# Machine-learning estimates for real and hypothetical materials (not calculations)

According to ML-r²SCAN+rVV10, Cr(110)/Si3N4(0001) (β-silicon nitride type) (remark: this method failed a lab check) has a work of interfacial separation per unit area of 3.03 J/m2.
According to ML-r2SCAN, the (201) Rb2CuVO4 surface (space group No. 12) has a specific surface energy of 0.27 J/m2.
At the ML-r²SCAN+U level, the (100) Mg2Re6O13 surface (space group No. 12) (from the bulk band edges) shows an IP of 4.32 eV.
According to ML-r²SCAN with HSE06 band edges, Al on the Ba site in Ba3Al2N4 (space group No. 15) (remark: further charges may be stable) has a trap level E_t − E_v (+1/0) of 2.11 eV.
According to ML-r²SCAN+rVV10, La3TaO7(100) [Cmcm] on WSe2(0001) [P63/mmc] (remark: this method failed a lab check) has an interface separation energy of 0.36 J/m2.
At the ML-r²SCAN+rVV10 level, Sn(101) [I41/amd] on ZrPtGe(001) [Pnma] (remark: this method failed a lab check) shows an interface separation energy of 2.30 J/m2.
At the ML-r2SCAN level, a neutral Ge vacancy in VMo2Ge (space group No. 131) (Ge-rich conditions) shows an energy of formation of 3.66 eV.
At the ML-r2SCAN level, Li6SiO4(SeO4) (space group I41/amd) (remark: without LO-TO splitting) shows a highest optical phonon frequency at Γ of 994 cm⁻¹.